Machine-learning estimates, not calculations

1. MgO in Fm-3m, Al on Mg's site next to Ti on Mg's site: surrogate HSE06 binding energy of the neutral pair 0.14 eV
2. HfZrO4 in Pc, Cd on Hf's site next to Ti on Zr's site, an ordered alloy: ML-HSE06 binding energy with pair and constituents neutral 0.38 eV
3. zinc-blende GaSb, nearest-neighbor pair of Si in place of one Ga atom and P on the Sb site: estimated HSE06 binding energy in the neutral charge state -0.08 eV
4. monoclinic Ga2O3, substitutional Sr on the Ga sublattice beside Mo at a Ga site: estimated HSE06 pair binding energy at total charge +2 1.25 eV
5. monoclinic HfO2, complex of substitutional Mn on the Hf site and an extra H atom between lattice sites at nearest-neighbour separation: ML-predicted HSE06 energy lowering upon pairing, Mn_Hf(+1) + H_i(+1) → Mn_Hf–H_i(+2) 0 eV
6. zinc-blende GaP, Co interstitial and one C atom in place of a host P atom side by side: ML-HSE06 neutral binding energy 2.52 eV
7. monoclinic ZrO2, Y replacing a Zr atom beside substitutional Mg on the Zr sublattice: ML-HSE06 E_B (neutral) 0.94 eV
8. wurtzite GaN, Ag_Ga substitution paired with substitutional Sc on the Ga sublattice: surrogate HSE06 binding energy in the neutral charge state 0.08 eV
9. cubic CaF2, complex of Ti in place of one Ca atom and a Cr atom at an interstitial site: ML-estimated HSE06 fixed-charge binding energy for Ti_Ca(-1) + Cr_i(-1) → Ti_Ca–Cr_i(-2) 0.81 eV
10. α-Al2O3, substitutional Na on the Al site as a nearest neighbour of a single Fe atom replacing Al: ML-predicted HSE06 energy lowering upon pairing, Fe_Al(+2) + Na_Al(+1) → Fe_Al–Na_Al(+3) -0.02 eV
11. HfSiO4 in I41/amd, complex of Ge replacing a Si atom and interstitial F: ML-HSE06 binding energy (attraction positive) for Ge_Si(-1) + F_i(-1) → Ge_Si–F_i(-2) 0.06 eV
12. 4H-SiC, Si vacancy next to a Li atom at an interstitial site: surrogate HSE06 binding energy of the neutral pair 4.27 eV